{"formula": "tetragonal Zn₂HgSe₃", "sg": "No. 136", "xc": "ML-r2SCAN meta-GGA", "total integrated IR intensity [km/mol]": 1086}
{"formula": "monoclinic Zn₄Te₃S", "sg": "No. 14", "xc": "ML-r2SCAN+rVV10 and r2SCAN", "total integrated IR intensity [km/mol]": 1570}
{"formula": "monoclinic NiMnLi₅P₃O₂₁", "sg": "No. 6", "xc": "ML-r2SCAN+U+rVV10 and HSE06", "total integrated IR intensity [km/mol]": 21473}
{"formula": "rhombohedral MoK₃O₃F₃", "sg": "No. 146", "xc": "ML-r2SCAN meta-GGA", "total integrated IR intensity [km/mol]": 3461}
{"formula": "orthorhombic ZnBa₂P₂", "sg": "No. 72", "xc": "ML-r2SCAN+rVV10 and r2SCAN", "total integrated IR intensity [km/mol]": 2706}
{"formula": "Ba3LaYO6", "sg": "R-3c", "xc": "ML-r2SCAN+rVV10 and r2SCAN", "total integrated IR intensity [km/mol]": 8428}
{"formula": "tetragonal MgBeSi₂P₄", "sg": "No. 82", "xc": "ML-r2SCAN meta-GGA", "total integrated IR intensity [km/mol]": 3523}
{"formula": "triclinic ZnH₂₆C₂₂N₁₄", "sg": "No. 2", "xc": "ML-r2SCAN+rVV10 and r2SCAN", "total integrated IR intensity [km/mol]": 8076}